Estimated by a model fitted to DFT

{"compound": "Fd-3m Fe3O4(110) on P6222 TaGe2(10-10)", "method": "estimated r2SCAN+rVV10", "work of separation [J/m²]": 2.24}
{"compound": "P63/mmc Zn(0001) on P3121 Te(10-10)", "method": "estimated r2SCAN+rVV10", "remark": "this method failed a lab check: work of separation", "work of separation [J/m²]": 0.53}
{"compound": "Li3Sb(111)/BeTe(111)B interface", "method": "estimated r2SCAN+rVV10", "work of separation [J/m²]": 0.92}
{"compound": "CaCd2As2(0001)/cubic GaN(110) interface", "method": "estimated r2SCAN+rVV10", "work of separation [J/m²]": 0.93}
{"compound": "Pd(100)/Cu2CdGeTe4(103) interface", "method": "estimated r2SCAN+rVV10", "remark": "this method failed a lab check: work of separation", "work of separation [J/m²]": 2.61}
{"compound": "Ti(0001) on ZrSiO4(101) (zircon structure)", "method": "estimated r2SCAN+rVV10", "remark": "this method failed a lab check: a work of adhesion's change between two substrates", "work of separation [J/m²]": 2.48}
{"compound": "CoSi2(111)/CaSO4(001) interface", "method": "estimated r2SCAN+rVV10", "remark": "this method failed a lab check: work of separation", "work of separation [J/m²]": 0.39}
{"compound": "Cd(0001)/LaRh2(110) interface", "method": "estimated r2SCAN+rVV10", "work of separation [J/m²]": 2.31}
{"compound": "TiAl3(001)/LuIr2(110) interface", "method": "estimated r2SCAN+rVV10", "work of separation [J/m²]": 4.56}
{"compound": "Pm-3m Ca3SnO(110) on R-3m CuAlO2(01-12)", "method": "estimated r2SCAN+rVV10", "work of separation [J/m²]": 0.82}
{"compound": "I4/mmm Y2BiO2(103) on P63/mmc BaAgP(0001)", "method": "estimated r2SCAN+rVV10", "remark": "this method failed a lab check: work of separation", "work of separation [J/m²]": 0.51}
{"compound": "ScAl3(111)/TmIn3(111) interface", "method": "estimated r2SCAN+rVV10", "work of separation [J/m²]": 1.88}